Every entry in this file is a machine-learned estimate of what the listed functional would return, not a calculated or measured result. Some random noise has been added.

For carbon substituting for Se with a single chromium adatom as its nearest neighbour in 1L MoSe$_2$, ML-estimated HSE gives the defect binding energy (pair and separate parts all uncharged, positive means bound) as 1.35 eV.
The predicted dopant segregation energy (best interface site relative to the semiconductor interior, negative if the interface is preferred) for substitutional aluminum sitting between the CuTe (relaxed from COD 1526237) film and the Si (110) surface (remark: an idealized interface), using ML-estimated r²SCAN, is -1.66 eV.
The predicted separation energy per unit area (after relaxation, impurity kept on the side that minimizes the energy) for the Pb (001)/C40-structured TaSi$_2$ (11$\bar{2}$1) stack with chlorine impurities at 1.3e15 cm⁻² between the layers (remark: this method has passed no lab check, and failed one on pairs that react), using ML-estimated r²SCAN+rVV10, is 1.02 J m-2.
The predicted relaxed separation work (lower of the values for leaving the impurity on the film or on the substrate) for the In (101)/rhombohedral MoB2-structured MoB$_2$ (10$\bar{1}$4) boundary decorated with titanium at 11.8 atoms per nm² (remark: not checked against measurements), using ML-estimated r²SCAN, is 2.6 J m-2.
If ML-estimated HSE is used for the (Al_i–Co_i) defect complex in BN (No. 216), the resulting binding energy (positive if they attract) (between neutral defects) is 3.5 eV.
As for Sb (0001) in contact with Si-terminated W5Si3-structured W$_5$Si$_3$ (110) across an interface containing an amount of nitrogen equivalent to 1.88 ML (remark: this method has passed no lab check, and failed one on pairs that react), the work of separation (relaxed separated slabs minus the joined interface, per unit area, with the impurity on its preferred side) with ML-estimated r²SCAN+rVV10 comes out at 0.4 J m-2.
